Properties predicted by machine learning for real and hypothetical materials (not simulated directly).

Formula  Symmetry  Method  633 nm reflectance [%]
monoclinic Ga9Ni2Lu3  P21, monoclinic  ML-r2SCAN  58.9
tetragonal Pd2CoYC  P4/mmm, tetragonal  ML-r2SCAN  47.5
tetragonal GaTi4Pt5  P4/mmm, tetragonal  ML-r2SCAN  57.9
Ti2Ga  I4/mcm  ML-r2SCAN  51.2
tetragonal Al2FeSc6  P4/m, tetragonal  ML-r2SCAN  51.0
orthorhombic Sn3RhS2  Immm, orthorhombic  ML-r2SCAN  45.4
Pd3Te2  R32  ML-r2SCAN  61.0
hexagonal In3Mg2Sc  P63/mmc, hexagonal  ML-r2SCAN  68.5
W3Mn8Al  P3m1  ML-r2SCAN  59.1
tetragonal Cu4Cd3As4O2  I4/mmm, tetragonal  ML-r2SCAN  36.0
RuZnGe4  P4/mmm  ML-r2SCAN  58.4
cubic BiNi8Se3  Fd-3m, cubic  ML-r2SCAN  51.7
tetragonal manganese phosphide (MnP)  I41md, tetragonal  ML-r2SCAN  49.0
Ba4Sr4MgSc3Al4  P63/mmc  ML-r2SCAN  53.4
orthorhombic Au6MgY  Pmmm, orthorhombic  ML-r2SCAN  73.4
tetragonal Pd2Rh5Mn  I4/mmm, tetragonal  ML-r2SCAN  76.9